Surrogate-model predictions

GaAs [F-43m], Si_i^-2, zinc-blende / ML-HSE06 / migration barrier: 0.94 eV
ZnS, Ti_Zn with a neighbouring V_Zn, q = 0, zinc-blende / ML-estimated HSE06 / kinetic barrier to long-range diffusion: 1.53 eV
monoclinic HfO2, Sn on the Hf sublattice with As at a site normally held by O as its nearest neighbour / estimated HSE06 / binding energy (positive if they attract) (As_O(-1) + Sn_Hf(0) → As_O–Sn_Hf(-1)): 0.73 eV
diamond-cubic Ge [Fd-3m], pair made of a Na interstitial and a vanadium interstitial / ML-predicted HSE06 hybrid DFT (remark: shallow levels aren't counted) / charge-state transition level (+/0) referenced to the VBM: 0.61 eV
zinc-blende GaSb [F-43m], Hf-on-Ga substitution adjacent to the As_Sb substitutional defect / surrogate HSE06 / complex binding energy for total charge +1: 0.11 eV
beta-Ga2O3 [C2/m], S on O's site next to interstitial Mn / ML-HSE06 / binding energy evaluated at mid-gap: -0.08 eV
CuAu-I ordered InGaAs2 [P-4m2], Ta on In's site next to a vacancy of As, an ordered alloy / ML-HSE06 (remark: shallow levels aren't counted) / charge transition level (+2/+1) below the conduction band minimum: 0.51 eV
bixbyite In2O3 [Ia-3], complex of Ga replacing an In atom and interstitial C / estimated HSE06 (remark: shallow levels aren't counted) / +1/0 thermodynamic level (from VBM): 2.51 eV
wurtzite GaN, Nb_Ga-Li_i complex / surrogate HSE06 (remark: shallow levels aren't counted) / energy of the +3/+2 transition below the conduction band bottom: 1.59 eV
rutile titanium(IV) oxide [#136], Y on the Ti site adjacent to a vanadium interstitial defect / ML-predicted HSE06 (remark: shallow levels aren't counted) / (+3/+2) charge transition level above the VBM: 0.28 eV
Sc2O3 [Ia-3], Cu_i with charge +1, bixbyite / estimated r2SCAN / hopping barrier for long-range diffusion: 0.8 eV
4H-SiC [P63mc], nearest-neighbour pair of Be substituting for Si and a single N interstitial / estimated HSE06 (remark: shallow levels aren't counted) / E_C − ε(-1/-2): 0.56 eV
h-BN [P63/mmc], nearest-neighbor pair of silicon in place of one nitrogen atom and a N_B substitution / ML-predicted HSE06 / pair binding energy (N_B(0) + Si_N(+1) → N_B–Si_N(+1)): 4.33 eV
wurtzite AlN [P63mc], one Li atom in an interstitial position immediately neighbouring the Hf_Al substitutional defect / ML-estimated HSE06 (remark: shallow levels aren't counted) / transition level above valence band (+1/0): 4.54 eV
monoclinic ZrO2, Fe_Zr-N_O complex / ML-predicted HSE06 (remark: shallow levels aren't counted) / transition level above valence band (+4/+3): 0.89 eV
GaP, interstitial Zr atoms in charge state +4, zinc-blende / estimated r2SCAN / migration enthalpy: 2.33 eV
hexagonal La2O3, C_O–V_O pair with charge -2 / ML-predicted r2SCAN / kinetic barrier to long-range diffusion: 2.43 eV
orthorhombic Si2N2O, Mn at an interstitial site paired with Mg on the Si sublattice at nearest-neighbour distance / ML-predicted HSE06 (remark: shallow levels aren't counted) / 0/-1 charge-state transition energy above the VBM: 2.88 eV
CdTe [F-43m], Ge hopping via vacancies, zinc-blende, on Cd's site, paired with a vacancy of Cd, charge -2 / estimated r2SCAN / migration barrier: 1.56 eV
silicon, Cl interstitial directly beside one Cr atom in an interstitial position / ML-estimated HSE06 (remark: shallow levels aren't counted) / ε(+1/0) − E_V: 0.99 eV
ZnTe [F-43m], diffusing As interstitials, q = -1, zinc-blende / ML-r2SCAN / migration barrier: 0.58 eV
zircon (ZrSiO4), La_Zr-Mg_Si complex / ML-HSE06 (remark: shallow levels aren't counted) / energy of the +1/0 transition above the valence band top: 0.48 eV
crystalline InGaZnO4, with Ga and Zn ordered in rows, one Ta atom in place of a host Ga atom adjacent to one F atom in an interstitial position / surrogate HSE06 / binding energy in the neutral charge state: 3.08 eV
wurtzite ZnO, Cu interstitial beside a Cl atom occupying an O site / surrogate HSE06 / reaction energy gain for Cl_O(+1) + Cu_i(+2) → Cl_O–Cu_i(+3): -1.02 eV